# A fitted model's guesses for real and hypothetical materials (not simulated directly)

With ML-DFT (PBEsol), we obtain for the (11-23) facet of Pr4Zr5N10 (space group R-3m) a surface energy of 1.31 J/m².
With ML-DFT (r2SCAN), we obtain for ScCuSn (space group P63mc) a plasma frequency of 1.92 eV.